1. Ac2Se7Si2 (P21/c): ML-r2SCAN, averaged at 300 K, over all directions mean hole effective mass mh* 1.31 mₑ
2. O26Sb8SiW2 (P1): ML-DFT-r2SCAN hole effective mass mh* 6.0 mₑ
3. Br4CaEu (P2/m): ML-r2SCAN+rVV10 hole effective mass mh* 31.7 mₑ
4. Be3O9S2 (P63/mmc): ML-DFT-r2SCAN hole effective mass mh* 3.12 mₑ
5. Ca2CrNbO6 (P21/c): ML-r2SCAN+U hole effective mass mh* 5.1 mₑ
6. As2Cu2Na3Rb (Pm): ML-DFT-r2SCAN hole effective mass mh* 0.98 mₑ
7. AgF5Mo (C2/c): ML-r2SCAN+U hole effective mass mh* 4.5 mₑ
8. CaK3O7PZr (P21/m): ML-DFT-r2SCAN hole effective mass mh* 6.8 mₑ
9. zinc hexafluorogermanate (P2): ML-DFT-r2SCAN hole effective mass mh* 4.7 mₑ
10. Br4Cl2Rb2Zr (I4/mmm): ML-r2SCAN+rVV10 hole effective mass mh* 1.40 mₑ
11. SrP2H14C4O7 (C2): ML-r2SCAN+rVV10 hole effective mass mh* 6.3 mₑ
12. Br5ClHfK2 (I4mm): ML-r2SCAN+rVV10 hole effective mass mh* 1.25 mₑ
13. Th(AsO4)Cl (C2/m): ML-DFT-r2SCAN hole effective mass mh* 1.91 mₑ
14. Cs2HgSnTe4 (I-42m): ML-r2SCAN+rVV10 hole effective mass mh* 0.88 mₑ
15. NpSe2Tl (P63/mmc): ML-r2SCAN+rVV10 hole effective mass mh* 0.86 mₑ
16. AuCeF6Zn (C2/c): ML-DFT-r2SCAN hole effective mass mh* 35 mₑ
17. K3NaO8Os2 (P-3m1): ML-DFT-r2SCAN hole effective mass mh* 14.8 mₑ
18. Ga2GeS4 (P4/nnc): ML-DFT-r2SCAN hole effective mass mh* 1.06 mₑ
19. BaNO5ScSnW (Cm): ML-DFT-r2SCAN hole effective mass mh* 1.62 mₑ
20. CdCeS3 (Cmcm): ML-DFT-r2SCAN hole effective mass mh* 1.15 mₑ
21. Na2ZnSn2Se6 (C2/m): ML-r2SCAN+rVV10 hole effective mass mh* 0.81 mₑ
22. strontium yttrium oxide (Pnma): ML-r2SCAN+rVV10, averaged at 300 K mean hole effective mass mh* 3.04 mₑ
23. C4H8F4SSe (P-1): ML-r2SCAN+rVV10 hole effective mass mh* 4.1 mₑ
24. Be2F6LiNa (C2/c): ML-DFT-r2SCAN hole effective mass mh* 13.3 mₑ